Estimates from a network trained on simulations for known or invented materials (not calculations):

With ML-HSE06 + SOC, we obtain for a CdS0.5625Se0.4375/InAs heterostructure grown on InP(001) (remark: this method failed a lab check) a hole barrier from the first layer into the second of -1.16 eV.
With ML-r²SCAN, we obtain for a dilute Ag solute in In (I4/mmm) a heat of solution from its element of 0.30 eV.